A fitted model's guesses for materials that may not exist (not calculations).

- Cu2 F7 Zn2 (Fd-3m, No. 227): ML-r2SCAN+U Pugh's ratio B/G 3.68
- Al1 Ba1 Ga1 Li2 (P4/nmm, No. 129): ML-r2SCAN Pugh's ratio B/G 1.50
- In4 Pd3 Se9 Te1 (C2, No. 5): ML-r2SCAN+rVV10 Pugh's ratio B/G 3.08
- Pt5 Si2 Sr1 (Immm, No. 71): ML-r2SCAN Pugh's ratio B/G 2.38
- Al6 B8 Bi1 O24 Y1 (P2, No. 3): ML-r2SCAN+U Pugh's ratio B/G 2.06
- Br4 Ga1 K1 (P21/c, No. 14): ML-r2SCAN+rVV10 Pugh's ratio B/G 2.17
- Pt5 Ti1 Zn4 (P4/mmm, No. 123): ML-r2SCAN Pugh's ratio B/G 2.63
- Ag4 Ge1 (I4/m, No. 87): ML-r2SCAN Pugh's ratio B/G 4.61
- Fe1 Ge2 Pd4 Sc3 Sn5 (C2/m, No. 12): ML-r2SCAN Pugh's ratio B/G 2.67
- Mn2 O7 Ta2 (C2/m, No. 12): ML-r2SCAN+U Pugh's ratio B/G 3.47
- Cr2 Ge6 Zr1 (C222, No. 21): ML-r2SCAN Pugh's ratio B/G 1.148
- C1 Ni2 Ti4 (Fmmm, No. 69): ML-r2SCAN Pugh's ratio B/G 2.54
- Al4 Y9 (I4/m, No. 87): ML-r2SCAN Pugh's ratio B/G 1.91
- Ga1 O8 Si2 Sr1 (P-3, No. 147): ML-r2SCAN+U Pugh's ratio B/G 1.56
- Al1 Pd3 Pt4 (I4/mmm, No. 139): ML-r2SCAN Pugh's ratio B/G 3.54
- Ca1 Sr3 Zn2 (P4mm, No. 99): ML-r2SCAN Pugh's ratio B/G 1.49
- C1 Pb1 Y3 (Pm-3m, No. 221): ML-r2SCAN Pugh's ratio B/G 1.29
- C2 Os1 Sr2 (Pnma, No. 62): ML-r2SCAN Pugh's ratio B/G 2.13
- Al1 N3 O1 Si2 (P21/m, No. 11): ML-r2SCAN Pugh's ratio B/G 1.68
- Ni5Rh2Cu (I4/mmm): ML-r2SCAN Pugh's ratio B/G 2.28
- Hg1 Mg1 S3 Zn1 (P3m1, No. 156): ML-r2SCAN Pugh's ratio B/G 3.07
- Cu3 Ga2 Sb1 Y1 (C2/m, No. 12): ML-r2SCAN Pugh's ratio B/G 2.25
- Al4 Au4 Sr3 (Immm, No. 71): ML-r2SCAN Pugh's ratio B/G 2.41
- Hf3TiRu7Pt5 (Pmmm): ML-r2SCAN Pugh's ratio B/G 1.83